Learned estimates of DFT results for materials that may not exist (not simulated directly)

Calculations on Cr1 F6 Na1 Ni1 (space group P-31c, trigonal) with ML-r2SCAN+U yield a hole eff. mass of 31.7 m₀. Calculations on Cs2 Ge1 O12 W3 (space group C2, monoclinic) with ML-r2SCAN yield a hole eff. mass of 4.0 m₀. Calculations on C3 Cl6 N6 S2 Se4 (space group Pbam, orthorhombic) with ML-r2SCAN+rVV10 yield a hole eff. mass of 4.0 m₀. Calculations on NiMn2F6 (space group P42/mnm) with ML-r2SCAN+U yield a hole eff. mass of 7.2 m₀. With ML-r2SCAN, we obtain for ordered SrAl0.5Ga0.5CuS3 (space group P-1, triclinic) a hole eff. mass of 2.02 m₀. With ML-r2SCAN+rVV10, we obtain for C14H12F2N6O2S (space group P-1) a hole eff. mass of 11.1 m₀. With ML-r2SCAN+rVV10, we obtain for Br5 Pb1 Rb1 Zn1 (space group C2/c, monoclinic) a hole eff. mass of 1.06 m₀. With ML-r2SCAN, we obtain for SrLa3SbSe4 (space group C2/c) a hole eff. mass of 0.68 m₀. Calculations on Cr1 H3 Ni1 O7 Y1 (space group P1, triclinic) with ML-r2SCAN+U yield a hole eff. mass of 4.9 m₀. Calculations on C34H28N6O2 (space group P-1, triclinic) with ML-r2SCAN+rVV10 yield a hole eff. mass of 8.3 m₀. With ML-r2SCAN+rVV10, we obtain for I1 Sb1 Zn1 (space group Cmcm, orthorhombic) a hole eff. mass of 0.255 m₀. Calculations on B6 Ca4 O13 (space group I-43m, cubic) with ML-r2SCAN yield a hole eff. mass of 8.4 m₀. With ML-r2SCAN, averaged at 300 K, over all directions, we obtain for Fe1 Gd15 O24 (space group Pm, monoclinic) an avg. m_h* of 8.5 m₀. Calculations on Cr2 Na8 Pb3 S12 U1 (space group Cm, monoclinic) with ML-r2SCAN yield a hole eff. mass of 5.0 m₀. With ML-r2SCAN, we obtain for As2 Ba1 Cd1 Na2 (space group Pmc2_1, orthorhombic) a hole eff. mass of 0.52 m₀. Calculations on C8H8Cl2O2 (space group C2/m, monoclinic) with ML-r2SCAN+rVV10 yield a hole eff. mass of 5.4 m₀. Calculations on C11H11PO4S (space group P-1) with ML-r2SCAN+rVV10 yield a hole eff. mass of 7.9 m₀. With ML-r2SCAN+rVV10, we obtain for Cs2K9Ac3Sb2Br30 (space group P21/c) a hole eff. mass of 7.5 m₀. With ML-r2SCAN+rVV10, we obtain for C6H15N3OV2 (space group P-3) a hole eff. mass of 17.3 m₀. Calculations on C17H14AuClN2 (space group P-1, triclinic) with ML-r2SCAN+rVV10 yield a hole eff. mass of 7.6 m₀. With ML-HSE06, we obtain for Ir1 O6 Pb2 Y1 (space group P2_1/c, monoclinic) a hole eff. mass of 1.62 m₀. With ML-r2SCAN+rVV10, we obtain for Br2 Cu1 Se6 (space group P-1, triclinic) a hole eff. mass of 3.01 m₀. With ML-r2SCAN+rVV10, we obtain for Am1 Ge5 K1 S10 Sn2 (space group Cmm2, orthorhombic) a hole eff. mass of 3.8 m₀. Calculations on Cu4 Lu1 O9 Pb2 Ra2 (space group P-1, triclinic) with ML-r2SCAN yield a hole eff. mass of 3.5 m₀.